SrMgRh2IrZn in Cm / ML-r2SCAN / incompressibility: 108 GPa